RbGaI<sub>3</sub> (111) (#14) by ML-r2SCAN+rVV10 → surface energy γ 0.17 J/m^2
SrZn<sub>3</sub>(CO<sub>3</sub>)<sub>4</sub> (10-1) (#4) by ML-r2SCAN → surface energy γ 0.59 J/m^2
ordered SnTe<sub>0.8</sub>Se<sub>0.2</sub> (01-15) (#160) by ML-r2SCAN+rVV10 → surface energy γ 0.36 J/m^2
VRh<sub>4</sub>Fe<sub>4</sub> (411) (#139) by ML-r2SCAN → surface energy γ 2.41 J/m^2